Estimates, from a fitted model

Columns: ML-estimated volume per atom [Å³]; ML-estimated bulk modulus B [GPa]; ML-estimated Young modulus [GPa]
LaSb3, 29 51 72
Nd0.2Eu0.8VO4, 14.0 121 125
CaHf9Br4N2Cl3F2, 20 62 87
GdSeO4, 13.9 99 104
BaIn2Ir2, 23 85 89
TbY2IO4 [P4/mmm], 17.6 79 95
Lu3Sc2Ge3, 22 87 151
K2CuAg2C4N4O, 19.6 18.9 21.4